Approximate values from a learned model for known or invented materials (not first-principles results):

formula  symmetry  method  remark  result
ZnSnAs2 (101) (I-42d) contacted by LaSb (100) (Fm-3m)  -  ML-r²SCAN+rVV10 with HSE06 band edges  this method failed a lab check  n-type SBH 0.27 eV
a-Sn0.76In0.19Si0.05O1.905  -  ML-r2SCAN  a learned potential made the glass  zero-frequency dielectric constant 14.5
Rh6PtZn  C2/m, No. 12  ML-r2SCAN  -  predicted VBM–CBM gap 0.00 eV
Zn/α-Ga2O3 (11-20)  -  ML-r2SCAN  -  specific interfacial energy 0.48 J/m²